{"formula": "Sc6Ti2In3Bi3O25", "sg": "Imma", "xc": "ML-r²SCAN", "elastic constant (C33) [GPa]": 277}
{"formula": "Na2LiCa3Tl3F18", "sg": "P-3m1", "xc": "ML-HSE", "estimated least direct gap with spin-orbit coupling [eV]": 5.15}
{"formula": "LiHCO₃", "sg": "P1̄", "xc": "ML-r²SCAN", "vibrational free energy (298 K) [meV/atom]": 124}
{"formula": "ordered Mg₀.₂₅Cd₀.₇₅Te", "sg": "I4̄2m", "xc": "ML-r2SCAN+rVV10", "vibrational free energy (100 K) [meV/atom]": 11.5}